Approximate values from a learned model for known or invented materials (not first-principles results).

ML-r2SCAN+rVV10 run on monolayer WS2 on AuIn2(111) finished: unrelaxed work of adhesion = 0.4 J m-2
ML-r²SCAN run on Rb₂ZnF₈ (space group P1̄, triclinic) finished: static ε_r = 7
ML-r²SCAN run on C₅H₁₁NO (space group P2₁/c, monoclinic) finished: ε_∞ = 2.4
ML-r²SCAN run on YNiZn (space group Pnma) finished: electrical resistivity at 300 K = 29 μΩ cm
ML-HSE06 + spin-orbit coupling run on InGaAs (62.5% In)–InAlSb (25% In) heterointerface (substrate: GaSb(001)) (remark: this method failed a lab check) finished: conduction band lineup (In₀.₂₅Al₀.₇₅Sb measured from In₀.₆₂₅Ga₀.₃₇₅As) = 1.4 eV
ML-r²SCAN run on Na2ZnGeS4 (space group I-4) (remark: without LO-TO splitting) finished: ω_max(Γ) = 383 cm-1
ML-r2SCAN+rVV10 with HSE06 band edges run on Fm3̄m NaBr(110) deposited on P2₁/m HfS₃(001), lattice match 2 finished: valence band lineup (NaBr measured from HfS₃) = -0.2 eV
ML-r²SCAN run on Sr₃BaSn₄O₁₂ (space group Pm, monoclinic) (remark: without LO-TO splitting) finished: ω_max(Γ) = 744 cm-1
ML-r²SCAN run on elemental silver (Ag), isolated Ge solute atom finished: heat of solution ΔH_sol from the pure element = 0.5 eV
ML-r²SCAN run on Na₄LiF₅ (space group I4/m, tetragonal) finished: static ε_r = 7
ML-r2SCAN+rVV10 with HSE06 band edges run on 1L PdSe₂ contacted by Al(100) (remark: this method failed a lab check) finished: n-type Schottky barrier = 1.1 eV
ML-HSE06 + spin-orbit coupling run on SiGe (93.75% Ge)–SiGe (87.5% Ge) heterointerface (substrate: Si₀.₇₅Ge₀.₂₅(001)) (remark: this method failed a lab check) finished: valence band lineup (Si₀.₀₆₂₅Ge₀.₉₃₇₅ measured from Si₀.₁₂₅Ge₀.₈₇₅) = 0.1 eV